Surrogate-model predictions

With ML-predicted r2SCAN+rVV10, we obtain for I4/mcm W5Si3(101) on Pnma SrCaGe(001) (remark: this method failed a lab check: work of separation) a work of separation of 2.04 J/m^2.
Calculations on Re (0001) on Ni2Si (100) with ML-predicted r2SCAN+rVV10 (remark: this method has passed no lab check, and failed one on pairs that react) yield a work of separation of 4.44 J/m^2.
With ML-predicted r2SCAN+rVV10, we obtain for Pa-3 PdSb2(111) on P63/mmc Tm(0001) a work of separation of 3.3 J/m^2.
With ML-predicted r2SCAN+rVV10, we obtain for rhombohedral LaCuO3 (11-20) deposited on fluorite-type PtIn2 (110) a work of separation of 2.01 J/m^2.